the (130) Ca₃MgCu₃ surface (#63) was studied in ML-r2SCAN, where its surface energy equals 0.75 J/m2.
Within ML-r²SCAN with HSE06's shift, amorphous (SiO₂)₀.₇₆(BaO)₀.₁₆(GeO₂)₀.₀₈ (remark: a learned potential made the glass; this method failed a lab check) is found to have a predicted Tauc gap of 6.11 eV.
Within ML-HSE06, GaCuCl5 (Cc) is found to have an electronic permittivity of 3.10.
The neutral thulium vacancy (VTm) in CeEr₂Tm₃Au₆ (#5) (Tm-rich) was studied in ML-r2SCAN, where its formation energy equals 2.33 eV.
Strontium dissolved at low concentration in elemental tantalum (#229) was studied in ML-r2SCAN, where its heat of solution from its element equals 4.22 eV.
Sb(0001) on α-MoB-structured MoB(112) was studied in ML-r²SCAN+rVV10 (remark: this method failed a lab check), where its work of separation equals 1.25 J/m².
Zr₆Zn₁₃Ir₁₂Se (#162) was studied in ML-r2SCAN, where its formation energy equals -0.58 eV/atom.
Within ML-OFR2, Sc₆SiAs₂Se₃ (#12) is found to have a predicted band gap of 0.00 eV.
ordered Sn₀.₅Ge₀.₅S₂ (#9) was studied in ML-r2SCAN, where its hole mass equals 1.97 m_e.
Within ML-PBEsol, Na₃V₁₂C₈S₈ (#166) is found to have a bulk modulus of 121 GPa.
a monoclinic Ta₂Se₃(10-1) contact on cubic CsPbF₃(100) was studied in ML-r²SCAN+rVV10 with HSE06 band edges (remark: this method failed a lab check), where its electron barrier equals 1.87 eV.
Within ML-r2SCAN, RbBaNbO₄ (#19) is found to have an electronic permittivity of 3.19.
The neutral cobalt vacancy (VCo) in SrCo₂Sn₂ (#139) (Co-rich) was studied in ML-r2SCAN, where its formation energy equals 0.21 eV.
PbSn0.5Ti0.5O3/KTa0.5Nb0.5O3 on LaGaO3(001) was studied in an ML model of a dielectric-dependent hybrid + spin-orbit coupling (remark: this method failed a lab check), where its electron barrier from the first layer into the second equals -0.74 eV.
a rhombohedral CuInO₂(11-20)/cubic HgF₂(110) junction was studied in ML-r²SCAN+rVV10 with HSE06 band edges, where its valence offset (film less substrate) equals 1.86 eV.
crystalline Ti3HfN4 on amorphous ZrO2 was studied in ML-r2SCAN (remark: a learned potential made the glass), where its unrelaxed work of separation equals 2.23 J/m².
Within ML-r2SCAN, K₃SrGa₃Te₈ (#14) is found to have a mean electron effective mass of 0.80 m_e.
the (221) ordered Sn₀.₂₅Si₀.₇₅O₂ surface (#65) was studied in ML-r2SCAN, where its surface energy equals 1.14 J/m2.
Within ML-r²SCAN with HSE06 band edges, chlorine incorporated on the oxygen sublattice (ClO) in Bi₆ZnO₇(PO₄)₂ (#5) (remark: further charges may be stable) is found to have a transition level above valence band (+1/0) of 3.43 eV.
Within ML-r²SCAN+rVV10 with HSE06 band edges, monolayer GeS on ZrN(100) (remark: this method failed a lab check) is found to have an electron barrier of 0.38 eV.
Within ML-r²SCAN with hybrid band edges, amorphous Ge0.9In0.1O1.95 on SiGe (remark: a learned potential made the glass; this method failed a lab check) is found to have an electron barrier of 0.51 eV.
C₁₈H₂₂N₂O₁₀ (#2) was studied in ML-r2SCAN, where its static dielectric constant equals 4.28.
Within ML-PBEsol, Th₃Mg₄Ni₂P₆ (#119) is found to have a shear modulus of 50 GPa.
a tetragonal SnO₂(101)/ZnGeF₆(01-12) [R-3] junction was studied in ML-r²SCAN+rVV10 with HSE06 band edges, where its valence offset (film less substrate) equals 1.90 eV.
amorphous In₉₁Si₉ (at.%) was studied in ML-r²SCAN with HSE06's shift (remark: a learned potential made the glass; this method failed a lab check), where its predicted Tauc gap equals 0.96 eV.
Be₂AlPN₄ (#62) was studied in ML-HSE06, where its predicted band gap equals 6.41 eV.
Within ML-r²SCAN with HSE06's shift, amorphous Cu57La25Hf18 oxide (remark: a learned potential made the glass; this method failed a lab check) is found to have a predicted Tauc gap of 3.84 eV.
Within ML-r2SCAN, Zr₈In₁₅Ni₄RuRh₄ (#36) is found to have a bulk modulus of 119 GPa.
Within ML-r2SCAN, Y₃Ni₉In₂ (#71) is found to have a formation energy of -0.32 eV/atom.
A dilute Ir solute in Pt (Fm-3m) was studied in ML-r2SCAN, where its heat of solution from its element equals 0.07 eV.
La₂TbTiSe₆ (#73) was studied in ML-r²SCAN+U, where its formation energy equals -2.04 eV/atom.
HfTeSe₄ (#74) was studied in ML-r²SCAN+rVV10, where its shear modulus equals 21.8 GPa.